LaCu2/β-Ga2O3 (001) contact / ML-r²SCAN with HSE06 band edges (remark: this method failed a lab check) / barrier height Φ_Bn: -0.05 eV
Pd2As/GaN (000-1) contact / ML-r²SCAN with HSE06 band edges (remark: this method failed a lab check) / barrier height Φ_Bn: 2.19 eV
Y3Au2/InGaP2 (001) contact / ML-r²SCAN with HSE06 band edges (remark: this method failed a lab check) / barrier height Φ_Bn: 0.53 eV
NiP/InAlAs2 (001) contact / ML-r²SCAN with HSE06 band edges (remark: this method failed a lab check) / barrier height Φ_Bn: 0.64 eV
HfSi/O-terminated diamond (111) contact / ML-r²SCAN with HSE06 band edges (remark: this method failed a lab check) / barrier height Φ_Bn: 3.34 eV
NbPt2 on InGaAs2(001) / ML-r²SCAN with HSE06 band edges (remark: this method failed a lab check) / barrier height Φ_Bn: -0.01 eV
Ag3Sn/GaN (000-1) contact / ML-r²SCAN with HSE06 band edges (remark: this method failed a lab check) / barrier height Φ_Bn: 1.96 eV
TaS2/c-BN (110) contact / ML-r²SCAN with HSE06 band edges (remark: this method failed a lab check) / barrier height Φ_Bn: 3.38 eV
PtCoO2/InAs (110) contact / ML-r²SCAN with HSE06 band edges (remark: this method failed a lab check) / barrier height Φ_Bn: -0.41 eV
ZrZn2/Si (100) contact / ML-r²SCAN with HSE06 band edges (remark: this method failed a lab check) / barrier height Φ_Bn: 0.24 eV
NbZn3/SiGe (110) contact / ML-r²SCAN with HSE06 band edges (remark: this method failed a lab check) / barrier height Φ_Bn: 0.59 eV
OsB2 on InGaAs2(001) / ML-r²SCAN with HSE06 band edges (remark: this method failed a lab check) / barrier height Φ_Bn: -0.14 eV
YIr/O-terminated diamond (110) contact / ML-r²SCAN with HSE06 band edges (remark: this method failed a lab check) / barrier height Φ_Bn: 3.87 eV
Zr3Au/Si (111) contact / ML-r²SCAN with HSE06 band edges (remark: this method failed a lab check) / barrier height Φ_Bn: 0.27 eV
MgGa2/O-terminated diamond (110) contact / ML-r²SCAN with HSE06 band edges (remark: this method failed a lab check) / barrier height Φ_Bn: 3.80 eV
ZrNi2Ga/AlN (0001) contact / ML-r²SCAN with HSE06 band edges (remark: this method failed a lab check) / barrier height Φ_Bn: 2.54 eV
ZrRu on N-terminated diamond(001) / ML-r²SCAN with HSE06 band edges (remark: this method failed a lab check) / barrier height Φ_Bn: 3.46 eV
Pd5B2 on AlGaN2(10-10) / ML-r²SCAN with HSE06 band edges (remark: this method failed a lab check) / barrier height Φ_Bn: 1.85 eV
Ni2Ga3/AlN (000-1) contact / ML-r²SCAN with HSE06 band edges (remark: this method failed a lab check) / barrier height Φ_Bn: 2.71 eV
Rh2Si/6H-SiC (000-1) contact / ML-r²SCAN with HSE06 band edges (remark: this method failed a lab check) / barrier height Φ_Bn: 0.99 eV
Nb3Te/Si (110) contact, with segregated P / ML-r²SCAN with HSE06 band edges (remark: this method failed a lab check) / barrier height Φ_Bn: 0.40 eV
HfW2/β-Ga2O3 (001) contact / ML-r²SCAN with HSE06 band edges (remark: this method failed a lab check) / barrier height Φ_Bn: 0.05 eV
MgIn/GaAs (100) contact / ML-r²SCAN with HSE06 band edges (remark: this method failed a lab check) / barrier height Φ_Bn: 0.49 eV
WRh3/6H-SiC (000-1) contact / ML-r²SCAN with HSE06 band edges (remark: this method failed a lab check) / barrier height Φ_Bn: 1.02 eV